Machine-learning estimates, not calculations

- 4H-SiC, Nb_Si-Ti_Si complex: ML-predicted HSE06 neutral-state association energy 0.29 eV
- zinc-blende GaAs, Cl_As-Nb_Ga complex: ML-estimated HSE06 association energy for Cl_As(+1) + Nb_Ga(0) → Cl_As–Nb_Ga(+1) 0.69 eV
- α-Al2O3, Hf on Al's site next to W on Al's site: surrogate HSE06 binding energy for Hf_Al(+1) + W_Al(+1) → Hf_Al–W_Al(+2) -0.12 eV
- orthorhombic Si2N2O, Ti_Si substitutional defect and Mo occupying one Si site side by side: ML-HSE06 Fermi-level-dependent binding energy at the valence band's top 0.25 eV
- hafnon, HfSiO4, Ge atom occupying a Hf site paired with a Ni interstitial: ML-estimated HSE06 binding energy (positive if they attract) (Ge_Hf(-2) + Ni_i(0) → Ge_Hf–Ni_i(-2)) 1.03 eV
- α-quartz SiO2, Nb on Si's site next to P on Si's site: estimated HSE06 fixed-charge binding energy for Nb_Si(-1) + P_Si(+1) → Nb_Si–P_Si(0) 1.95 eV
- HfZrO4 [Pc], Sc on Zr's site next to Te on O's site, an ordered alloy: estimated HSE06 binding energy (positive if they attract) (between neutral defects) 1.65 eV
- zircon-type ZrSiO4, one Sc atom in place of a host Zr atom in the first coordination shell of one Se atom in place of a host O atom: estimated HSE06 pair binding energy for a Fermi level at the valence band's top 1.46 eV
- hexagonal La2O3, Mg on La's site next to interstitial H: ML-estimated HSE06 binding energy in the neutral charge state 4.82 eV
- wurtzite AlN [P63mc], C on N's site next to Te on N's site: estimated HSE06 binding energy (positive if they attract) (C_N(+1) + Te_N(+3) → C_N–Te_N(+4)) 1.09 eV
- cubic Y2O3 [Ia-3], single Li interstitial as a nearest neighbour of a vacant Y site: estimated HSE06 binding energy (Fermi level at the conduction band's bottom) 1.86 eV
- bixbyite In2O3, first-neighbour pair formed by one C atom in place of a host In atom and W occupying one In site: surrogate HSE06 binding energy of the pair in charge state +2 0.78 eV
- 2H-MoS2 [P63/mmc], interstitial Cu atom directly beside Ta substituting for Mo: ML-predicted HSE06 Fermi-level-dependent binding energy at the valence band's top 0.51 eV
- diamond, extra, interstitial C atom next to a Li interstitial: surrogate HSE06 binding energy of the neutral pair 4.58 eV
- InGaZnO4 [P2/m], one Be atom in an interstitial position adjacent to the Mg_Ga substitutional defect, an ordered alloy: ML-estimated HSE06 complex binding energy, Mg_Ga(-1) + Be_i(+2) → Mg_Ga–Be_i(+1) 1.07 eV
- wurtzite BeO [P63mc], Te_O-Ti_Be pair: ML-estimated HSE06 fixed-charge binding energy for Te_O(+2) + Ti_Be(+2) → Te_O–Ti_Be(+4) -1.51 eV
- wurtzite GaN [P63mc], Sc on Ga's site next to interstitial Cu: ML-estimated HSE06 energy gain upon Sc_Ga(0) + Cu_i(+2) → Sc_Ga–Cu_i(+2) 0.28 eV
- wurtzite ZnO, nearest-neighbor pair of an extra, interstitial Mn atom and Ag substituting for Zn: estimated HSE06 binding energy (attraction positive) for Ag_Zn(0) + Mn_i(+2) → Ag_Zn–Mn_i(+2) 1.67 eV
- HfO2 [Pca21], Y on Hf's site next to interstitial N: ML-estimated HSE06 energy lowering upon pairing, Y_Hf(0) + N_i(+3) → Y_Hf–N_i(+3) 0.88 eV
- monoclinic ZrO2, complex of a vacant O site and Cu at a site normally held by Zr at nearest-neighbour separation: ML-estimated HSE06 binding energy for Cu_Zr(0) + v_O(+2) → Cu_Zr–v_O(+2) 1.21 eV
- rhombohedral LaAlO3, N on O's site next to Sb on Al's site: ML-estimated HSE06 binding energy (positive if they attract) (N_O(-1) + Sb_Al(0) → N_O–Sb_Al(-1)) 0.32 eV
- zinc-blende SiGe, In_Ge-S_Ge complex, an ordered alloy: estimated HSE06 binding energy (positive if they attract) (Fermi level at mid-gap) 0.75 eV
- zinc-blende InP, Cl on P's site next to S on P's site: ML-estimated HSE06 binding energy evaluated at the valence band's top -0.51 eV
- 2H-WS2 [P63/mmc], C_S-F_S complex: ML-predicted HSE06 binding energy (positive if they attract) (C_S(-1) + F_S(+1) → C_S–F_S(0)) 0.8 eV
- Si-I, interstitial F next to interstitial Na: estimated HSE06 binding energy with pair and constituents neutral 1.5 eV
- rutile SnO2 [P42/mnm], nearest-neighbour configuration of one Cu atom in an interstitial position and the Ta_Sn substitutional defect: ML-estimated HSE06 fixed-charge binding energy for Ta_Sn(+1) + Cu_i(+2) → Ta_Sn–Cu_i(+3) -0.63 eV
- zinc-blende ZnS [F-43m], Y occupying one Zn site in the first coordination shell of substitutional Ag on the Zn site: surrogate HSE06 binding energy (positive if they attract) (Ag_Zn(0) + Y_Zn(+1) → Ag_Zn–Y_Zn(+1)) 0.18 eV
- alpha-quartz GeO2 [P3121], Ga on O's site next to interstitial O: surrogate HSE06 binding energy (attraction positive) for Ga_O(+3) + O_i(+1) → Ga_O–O_i(+4) 2.17 eV
- cubic BN, Ag on B's site next to a vacancy of N: ML-predicted HSE06 binding energy (positive if they attract) (Ag_B(0) + v_N(+2) → Ag_B–v_N(+2)) 4.85 eV
- CuAu-type InGaAs2, single Hf atom replacing Ga in the first coordination shell of the Mg_In substitutional defect, an ordered alloy: estimated HSE06 stabilization energy of the pair in Hf_Ga(+1) + Mg_In(-1) → Hf_Ga–Mg_In(0) 0.27 eV
- bulk 2H-WSe2, F in place of one Se atom paired with substitutional P on the Se sublattice: surrogate HSE06 energy released by the reaction F_Se(0) + P_Se(-1) → F_Se–P_Se(-1) 0.18 eV
- cubic O$_3$Sc$_2$ [Ia$\bar{3}$], pair made of an interstitial hydrogen atom and an interstitial vanadium atom: ML-estimated HSE06 binding energy of the complex for neutral pair from neutral constituents (energy cost of separating the pair) 3.34 eV